Rough figures, taken from calculations and perturbed at random.

In the case of the (Ca(La)–Ca(La)) defect complex in rhombohedral lanthanum aluminate, the binding energy (positive if they attract) (between neutral defects) from approximate HSE06 is about -0.28 eV.
For Bi on Si's site next to Ge on Si's site in diamond cubic Si (Fd-3m), the binding energy (positive if they attract) (between neutral defects) expected from approximate HSE06 is -0.1 eV.
With exchange and correlation described by approximate HSE06, the binding energy (positive if they attract) (between neutral defects) for Sn on In's site next to Sn on In's site in InGaZnO4 (P2/m, an ordered alloy) is about -0.45 eV.
What does approximate HSE06 give for the binding energy (positive if they attract) (between neutral defects) of the (Sc(Ti)–V(O)) defect complex in tetragonal strontium titanate (remark: sensitive to the host's soft mode; the perfect host can distort, which the reference lacks)? 2.59 eV.
For reference, the approximate HSE06 binding energy (positive if they attract) (between neutral defects) for the (Mg(Ga)–Se(As)) defect complex in cubic gallium arsenide is about 1.9 eV.
In this work, the binding energy (positive if they attract) (between neutral defects) for the (Au(Si)–Sb(Si)) defect complex in silicon-I at the approximate HSE06 level is 1.50 eV.
